ML-DFT-r2SCAN predicts that the Ga–Sc antisite pair in GaSc₇Tc₈ in Fm-3m (charge: 0) has an energy to exchange two nearby atoms of 0.45 eV.
ML-DFT-r2SCAN gives the P–Pd antisite pair in palladium diphosphide in Pa-3 (charge: 0) an energy to exchange two nearby atoms of 3.16 eV.
ML-DFT-r2SCAN predicts that the S–O antisite pair in Li₂Ta₂SOF₈ in P2₁3 (charge: 0) has an energy to exchange two nearby atoms of 2.28 eV.
ML-DFT-r2SCAN predicts that the Cu–In antisite pair in La₆CuIn₅ in Cmmm (charge: 0) has an energy to exchange two nearby atoms of 0.18 eV.
ML-DFT-r2SCAN gives the Pt–Hf antisite pair in HfPt in Pmma (charge: 0) an energy to exchange two nearby atoms of 3.19 eV.
ML-DFT-r2SCAN gives the Hf–Co antisite pair in HfCo₃N₄ in Pm-3m (charge: 0) an energy to exchange two nearby atoms of 0.50 eV.
ML-DFT-r2SCAN gives the Ge–Te antisite pair in Ba₂Sc₅Ge₃Te₂Se in Cmce (charge: 0) an energy to exchange two nearby atoms of 0.58 eV.
ML-r²SCAN+rVV10 gives the In–Te antisite pair in diindium pentatelluride in Cc (charge: 0) an energy to exchange two nearby atoms of 1.61 eV.
ML-r²SCAN+rVV10 predicts that the Mo–W antisite pair in ordered W₀.₈₇₅Mo₀.₁₂₅Se₂ in P-6m2 (charge: 0) has an energy to exchange two nearby atoms of -0.02 eV.
ML-DFT-r2SCAN gives the Sb–Sr antisite pair in SrSb₂Ta₂O₉ in I4/mmm (charge: 0) an energy to exchange two nearby atoms of 1.64 eV.
ML-DFT-r2SCAN predicts that the Pd–In antisite pair in Pd₇InGe₂ in I4/mmm (charge: 0) has an energy to exchange two nearby atoms of 1.50 eV.
ML-DFT-r2SCAN predicts that Co and Ba on each other's sites in Co21Ba2B6 in Fm-3m (charge: 0) has an energy to exchange two nearby atoms of 2.58 eV.
ML-DFT-r2SCAN gives Zr and Sn on each other's sites in ZrCu4Sn in F-43m (charge: 0) an energy to exchange two nearby atoms of 0.39 eV.
ML-DFT-r2SCAN predicts that the W–Al antisite pair in La₂AlWN₅ in Cc (charge: 0) has an energy to exchange two nearby atoms of 1.80 eV.
ML-DFT-r2SCAN predicts that the Sr–Ca antisite pair in Sr₃Ca₂Si₂N₆ in C2/c (charge: 0) has an energy to exchange two nearby atoms of 0.49 eV.
ML-r²SCAN+U gives Cr and Pd on each other's sites in PdCrO2 in R-3m (charge: 0) an energy to exchange two nearby atoms of 4.02 eV.